# Properties predicted by machine learning for real and hypothetical materials

With ML-r2SCAN+rVV10 with HSE06 band edges, we obtain for the trigonal AlPO$_{4}$ (0001)/trigonal CaMg$_{2}$As$_{2}$ (0001) heterointerface an E$_{v}$(AlPO$_{4}$) - E$_{v}$(CaMg$_{2}$As$_{2}$) of -4.82 eV.

With an ML model of an optimally tuned hybrid with spin-orbit coupling, we obtain for monoclinic Ga1 Te3 Y1 [Cc, #9] an estimated band gap E$_{g}$ of 1.50 eV.